the InN (10-10) [P6_3mc]/LiF (100) [Fm-3m] interface was studied in ML-r²SCAN+rVV10 with HSE06 band edges, where its valence offset (film less substrate) equals 4.36 eV.
Within ML-r²SCAN+rVV10 with HSE06 band edges, the MgPdF6 (0001) [R-3]/AgCuS (010) [Cmcm] interface is found to have a valence offset (film less substrate) of -3.20 eV.
the NaF (100) [Fm-3m]/BaSnO3 (110) [Pm-3m] interface, coincidence cell 2 was studied in ML-r²SCAN+rVV10 with HSE06 band edges, where its valence offset (film less substrate) equals -2.20 eV.
the WS2 (0001) [P6_3/mmc]/In2S3 (001) [I4_1/amd] interface was studied in ML-r²SCAN+rVV10 with HSE06 band edges, where its valence offset (film less substrate) equals 0.96 eV.